# Neural-network predictions for materials that may not exist (not calculations)

With ML-r2SCAN shifted to the HSE06 gap, we obtain for CsSO₃F [P3̄m1] a direct absorption onset at α = 10 μm⁻¹ of 9.35 eV.

With ML-r2SCAN+rVV10 shifted to the HSE06 gap, we obtain for Rb₂OsBr₂Cl₄ [C2/m] a direct absorption onset at α = 10 μm⁻¹ of 2.87 eV.

With ML-r2SCAN+rVV10 shifted to the HSE06 gap, we obtain for ordered Ba₀.₂₅Sr₀.₇₅S [P6₃/mmc] a direct absorption onset at α = 10 μm⁻¹ of 3.99 eV.

With ML-r2SCAN shifted to the HSE06 gap, we obtain for SrAl₂(N₂O₇)₂ [P1̄] a direct absorption onset at α = 10 μm⁻¹ of 6.54 eV.

Calculations on FrReF₆ [C2/m] with ML-r2SCAN shifted to the HSE06 gap yield a direct absorption onset at α = 10 μm⁻¹ of 5.21 eV.

Calculations on CaAuScTe3 [Cmcm] with ML-r2SCAN shifted to the HSE06 gap with spin–orbit coupling yield a direct absorption onset at α = 10 μm⁻¹ of 1.80 eV.

Calculations on Cs₃Li₃MgHg₂Br₁₂ [C2/m] with ML-r2SCAN+rVV10 shifted to the HSE06 gap yield a direct absorption onset at α = 10 μm⁻¹ of 3.89 eV.

With ML-r2SCAN+rVV10 shifted to the HSE06 gap, we obtain for Rb₂NaRhBr₆ [P3̄m1] a direct absorption onset at α = 10 μm⁻¹ of 3.67 eV.

With ML-r2SCAN shifted to the HSE06 gap with spin–orbit coupling, we obtain for Ba4Tm6O13 [P-3m1] a direct absorption onset at α = 10 μm⁻¹ of 5.60 eV.

With ML-r2SCAN shifted to the HSE06 gap, we obtain for SrMg₃SiN₄ [I4₁/a] a direct absorption onset at α = 10 μm⁻¹ of 4.67 eV.

Calculations on SrOs2S4 [P21/m] with ML-r2SCAN shifted to the HSE06 gap yield a direct absorption onset at α = 10 μm⁻¹ of 1.82 eV.

With ML-r2SCAN shifted to the HSE06 gap, we obtain for Li₆CeO₅ [I4mm] a direct absorption onset at α = 10 μm⁻¹ of 4.96 eV.